Properties predicted by machine learning (not first-principles results)

Crystal, Space group, System, Method, Result
La36TaW5O72, "P-1, no. 2", -, ML-DFT-r2SCAN, total magnetic moment per atom 0.007 μ_B/atom
BaLu4Sb2O12, I4/m, at 300 K, ML-DFT-r2SCAN, median heat-carrier speed 2.59 km s⁻¹
SrAl2H2, "P-3m1, no. 164", -, ML-DFT-r2SCAN, ε2 at 1.25 eV excluding the intraband (Drude) term 4.82
Fe5CoNi4, "P4/m, no. 83", -, ML-DFT-r2SCAN, solar absorptivity of the opaque material 35.0 %
ordered Ag3Ta0.5Nb0.5Se4, "F-43m, no. 216", -, ML-DFT-r2SCAN, position of the strongest infrared absorption band 276 cm⁻¹
KBa2FeGe2O8, "P-3m1, no. 164", -, ML-DFT-r2SCAN, bulk modulus −V(∂P/∂V) 96 GPa
ZnInBS4, I-4, at 300 K, ML-DFT-r2SCAN, median heat-carrier speed 2.67 km s⁻¹
Rb2LiNbTe4, Fddd, -, ML-r2SCAN and r2SCAN+rVV10, highest LO frequency of the IR-active modes 345 cm⁻¹
Fe3Co3Si2, "R3m, no. 160", -, ML-DFT-r2SCAN, Debye temperature from the mean phonon frequency 503 K
K2Li2TiO4, P-1, -, ML-r2SCAN shifted to the HSE06 gap, refractive index extrapolated to infinite wavelength 1.70
Zn2Ga16Si14HPd7, "P4mm, no. 99", -, ML-DFT-r2SCAN, Poisson coefficient 0.327